All values below are estimates from a machine-learned model of what the named method would give, not calculations or measurements. Some random noise has been added.

Result for Ni at an interstitial site sitting between the Hf (hcp) film and the Si(110) surface (remark: an idealized interface), ML-r2SCAN level, dopant segregation energy (positive if the dopant prefers the semiconductor interior to every interface site): about -2.4 eV.
For the Au_i defect sitting between the Y3Si5 film and the Ge(110) surface (remark: an idealized interface), the ML-r2SCAN segregation energy (negative when the best interface site is more stable than a site inside the semiconductor) is about -3.7 eV.
In ML-r2SCAN+rVV10, the relaxed work of separation (cost per unit area of detaching the film, with the impurity on the more favourable face) associated with a film of Nb(110) on Mo2C(111) (ζ-Fe2N structure) with 6.1 Cl atoms per square nanometre at the interface (remark: this method has passed no lab check, and failed one on pairs that react) is about 1.1 J/m².
The binding energy (neutral pair relative to its separate neutral parts, positive if bound) for interstitial S adjacent to Fe occupying one Zn site in crystalline InGaZnO4, with Ga and Zn ordered in rows, according to ML-HSE06, is 2.68 eV.
The ML-r2SCAN value of the relaxed work of separation for a layer of Pd(001) on a substrate of ζ-Fe2N-type W2C(111) with B at 13.2 atoms per nm² sandwiched between them (remark: not checked against measurements) is 3.2 J/m².
The ML-r2SCAN+rVV10 prediction for the work of separation (relaxed separated slabs minus the joined interface, per unit area, with the impurity on its preferred side) of the Pt3Sn(111)/fluorite-type CaF2(111) boundary decorated with S at a dose of 7.9e14 cm^-2 (remark: this method failed a lab check: a work of adhesion's change between two substrates) is about 0.4 J/m2.
Based on ML-r2SCAN+rVV10, the relaxed separation energy per unit area for the Os(0001)/B-type pentoxide-type Nb2O5(111) stack with 4.0 atoms/nm² of Mn between the layers (remark: this method failed a lab check: a work of adhesion's change between two substrates) is estimated at about 2.1 J/m2.
The ML-r2SCAN functional places the segregation energy (dopant energy at the best interface site minus that inside the semiconductor) for C on the Si sublattice at the interface between K and Si(001) (remark: an idealized interface) at -0.5 eV.
The ML-r2SCAN prediction for the segregation energy of a single Sn atom replacing Si at the interface that Si(111) forms with Re (remark: an idealized interface) is about 0.1 eV.
If you need the capture energy (drop in energy on adding one neutral interstitial to the neutral cluster) for the complex formed when Ru at an interstitial site joins the vacancy-centred NV cluster in Ge (Fd-3m), ML-HSE06 gives 3.52 eV.
